# Output of a DFT surrogate (not calculations)

LiNiVO4 [P4322], neutral V vacancy, V-rich by ML-r²SCAN+U → ΔEf 11.8 eV
Li10Zn4NiPt(001) slab [P-1] by ML-r²SCAN → sulfur adsorption energy calculated with the r²SCAN functional -2.8 eV